- orthorhombic H12LiMg3Na3Ni (Cmm2, #35): ML-r2SCAN meta-GGA estimated energy gap 1.40 eV